Approximate values from a learned model for known or invented materials

ML-HSE run on tetragonal O4PtSn (I4/m), N incorporated on the Sn sublattice (remark: further charges may be stable) finished: transition level below conduction band (+1/0) = 2.5 eV